Surrogate-model predictions

{"compound": "SrNbO₃(010) on top of CdGeAs₂(100)", "method": "estimated r2SCAN+rVV10", "remark": "this method failed a lab check: work of separation", "work of separation [J/m²]": 1.55}
{"compound": "I4/mmm TiAl3(001) on F-43m BeS(110)", "method": "estimated r2SCAN+rVV10", "remark": "this method failed a lab check: work of separation", "work of separation [J/m²]": 1.15}
{"compound": "Fm-3m ScS(100) on Pm-3m ScPt(110)", "method": "estimated r2SCAN+rVV10", "work of separation [J/m²]": 1.31}
{"compound": "TaSi₂(0001)/Ca(111) interface", "method": "estimated r2SCAN+rVV10", "remark": "this method has passed no lab check, and failed one on pairs that react", "work of separation [J/m²]": 2.41}
{"compound": "CuAl₂(211) on top of Ca₂PI(10-14)", "method": "estimated r2SCAN+rVV10", "remark": "this method failed a lab check: work of separation", "work of separation [J/m²]": 1.03}
{"compound": "Cu(110) on top of TaN(10-11) [P-62m]", "method": "estimated r2SCAN+rVV10", "work of separation [J/m²]": 2.67}
{"compound": "RhTe(10-11) on top of NaHoS₂(10-11)", "method": "estimated r2SCAN+rVV10", "remark": "this method failed a lab check: work of separation", "work of separation [J/m²]": 1.1}
{"compound": "Ba₂Bi₂O₅(10-1) on top of GaSb(111)B", "method": "estimated r2SCAN+rVV10", "work of separation [J/m²]": 0.91}
{"compound": "Ta₅Si₃(110) on top of CuTe(001)", "method": "estimated r2SCAN+rVV10", "work of separation [J/m²]": 1.81}
{"compound": "Fd-3m C(100) on P4/nmm SnO(001)", "method": "estimated r2SCAN+rVV10", "work of separation [J/m²]": 2.81}
{"compound": "Ca(111) on top of ZrB₁₂(111)", "method": "estimated r2SCAN+rVV10", "work of separation [J/m²]": 3.39}
{"compound": "CaO(001)/Al₃Sc(111) interface", "method": "estimated r2SCAN+rVV10", "remark": "this method failed a lab check: a work of adhesion's change between two substrates", "work of separation [J/m²]": 0.75}
{"compound": "CeO₂(110) on top of Y₆WO₁₂(01-12)", "method": "estimated r2SCAN+rVV10", "work of separation [J/m²]": 1.94}
{"compound": "C2/m CoGe(110) on P6/mmm VB2(10-12)", "method": "estimated r2SCAN+rVV10", "work of separation [J/m²]": 4.16}
{"compound": "Cu₂O(110) on top of ScVO₄(100)", "method": "estimated r2SCAN+rVV10", "work of separation [J/m²]": 0.99}
{"compound": "HfB₁₂(111) on top of PbSe(111)", "method": "estimated r2SCAN+rVV10", "remark": "this method failed a lab check: work of separation", "work of separation [J/m²]": 0.68}
{"compound": "TiGa₃(112) on top of NbSb₂(20-1)", "method": "estimated r2SCAN+rVV10", "work of separation [J/m²]": 1.69}
{"compound": "I4/mmm Ca4As2O(101) on P42/mnm ZnF2(110)", "method": "estimated r2SCAN+rVV10", "work of separation [J/m²]": 1.3}
{"compound": "Cu(111) on top of Sr₃As₄(010)", "method": "estimated r2SCAN+rVV10", "remark": "this method failed a lab check: work of separation", "work of separation [J/m²]": 1.26}
{"compound": "Hf₂S(10-12) on top of ZnSiO₃(110)", "method": "estimated r2SCAN+rVV10", "remark": "this method failed a lab check: work of separation", "work of separation [J/m²]": 2.32}
{"compound": "Fm-3m Pt(110) on I41/amd TiO2(112)", "method": "estimated r2SCAN+rVV10", "remark": "this method failed a lab check: work of separation", "work of separation [J/m²]": 1.22}
{"compound": "Pm-3m HoTl(100) on P21/c LaTaO4(001)", "method": "estimated r2SCAN+rVV10", "remark": "this method failed a lab check: work of separation", "work of separation [J/m²]": 1.81}
{"compound": "YbSi₂(11-20) on top of CuSe₂(010)", "method": "estimated r2SCAN+rVV10", "work of separation [J/m²]": 1.14}
{"compound": "Ho(10-11) on top of NiSi(011)", "method": "estimated r2SCAN+rVV10", "work of separation [J/m²]": 3.68}
{"compound": "I-42d CuInS2(101) on Fm-3m CeO2(111)", "method": "estimated r2SCAN+rVV10", "work of separation [J/m²]": 0.72}
{"compound": "Ba(110) on SnO2-ended BaSnO3(001) (cubic perovskite structure)", "method": "estimated r2SCAN+rVV10", "remark": "this method failed a lab check: a work of adhesion's change between two substrates", "work of separation [J/m²]": 2.88}
{"compound": "Ir(111) on top of TaB(001)", "method": "estimated r2SCAN+rVV10", "work of separation [J/m²]": 5.37}
{"compound": "Pm-3m LaCd(100) on Fm-3m YB12(100)", "method": "estimated r2SCAN+rVV10", "work of separation [J/m²]": 3.41}
{"compound": "YSi(111) on top of CoGa(111)", "method": "estimated r2SCAN+rVV10", "work of separation [J/m²]": 3.47}
{"compound": "GaF₃(01-12) on top of MnO₂(100)", "method": "estimated r2SCAN+rVV10", "work of separation [J/m²]": 1.15}
{"compound": "Pd(111) on BiOCl(001) (matlockite structure)", "method": "estimated r2SCAN+rVV10", "remark": "this method failed a lab check: a work of adhesion's change between two substrates", "work of separation [J/m²]": 0.6}
{"compound": "WC(10-11) on top of CaAg(010)", "method": "estimated r2SCAN+rVV10", "work of separation [J/m²]": 1.85}